Estimates for ideal, clean interfaces

Au(111) on Mo-ended Mo3Si(110) (A15 structure) | ML-r2SCAN+rVV10 (remark: this method has passed no lab check, and failed one on pairs that react) | ideal work of separation (W_sep): 3.4 J m⁻²
Co2B(101)/wurtzite CuI(10-10) stack | ML-r2SCAN+rVV10 (remark: this method failed a lab check: work of separation) | separation work: 1.6 J m⁻²
Cr3Si(100)/PdAs2(100) stack | ML-r2SCAN+rVV10 | separation work: 3.3 J m⁻²
BaS3(100)/SnO2(110) stack | ML-r2SCAN+rVV10 | separation work: 1.4 J m⁻²
Im-3m W(111) on Cmc21 ZrGeTe4(010) | ML-r2SCAN+rVV10 (remark: this method failed a lab check: work of separation) | separation work: 2 J m⁻²
Ru(10-11)/HfB2(0001) stack | ML-r2SCAN+rVV10 | separation work: 6 J m⁻²
Ru5Si3(010)/Rb2Se3(010) stack | ML-r2SCAN+rVV10 (remark: this method failed a lab check: work of separation) | separation work: 1.2 J m⁻²
Pnma GeSe(100) on Fm-3m PbTe(100) | ML-r2SCAN+rVV10 | separation work: 0.4 J m⁻²
NbPd3(112)/BaPdS2(110) stack | ML-r2SCAN+rVV10 (remark: this method failed a lab check: work of separation) | separation work: 1.5 J m⁻²
Nb3Pt(111)/SrMg2N2(0001) stack | ML-r2SCAN+rVV10 (remark: this method failed a lab check: work of separation) | separation work: 3.1 J m⁻²
ZrRh3(110)/hexagonal Co(10-10) stack | ML-r2SCAN+rVV10 | separation work: 4.5 J m⁻²
HfSiO4(110)/ThSe2(100) stack | ML-r2SCAN+rVV10 | separation work: 0.8 J m⁻²
Sr3As4(110)/ZnGa2O4(100) stack | ML-r2SCAN+rVV10 | separation work: 1.6 J m⁻²
P21/m ZrTe3(001) on I41md NbAs(001) | ML-r2SCAN+rVV10 | separation work: 2.5 J m⁻²
CuMnAs(001)/SmSI(0001) stack | ML-r2SCAN+rVV10 (remark: this method failed a lab check: work of separation) | separation work: 0.6 J m⁻²
Fm-3m Cu(111) on P6222 NbGe2(0001) | ML-r2SCAN+rVV10 | separation work: 3.2 J m⁻²
I4/m Ba2CaWO6(101) on P-3m1 TiS2(0001) | ML-r2SCAN+rVV10 | separation work: 0.6 J m⁻²
Ta2Ni(101)/MgAg(111) stack | ML-r2SCAN+rVV10 | separation work: 3.3 J m⁻²
Au(100)/Ru(0001) stack | ML-r2SCAN+rVV10 | separation work: 3.3 J m⁻²
RuB2(110)/AlAs(110) stack | ML-r2SCAN+rVV10 (remark: this method failed a lab check: work of separation) | separation work: 2.1 J m⁻²
Ti5Se4(100)/TmAu(110) stack | ML-r2SCAN+rVV10 | separation work: 1.5 J m⁻²
Cu2CdSnTe4(001)/TiO2(110) [P42/mnm] stack | ML-r2SCAN+rVV10 | separation work: 0.4 J m⁻²
ScPt(110)/Pb2ZrTiO6(100) [perovskite (110)] stack | ML-r2SCAN+rVV10 (remark: this method failed a lab check: work of separation) | separation work: 2.5 J m⁻²
tetragonal YSi2(001)/KAlF4(001) stack | ML-r2SCAN+rVV10 (remark: this method failed a lab check: work of separation) | separation work: 0.2 J m⁻²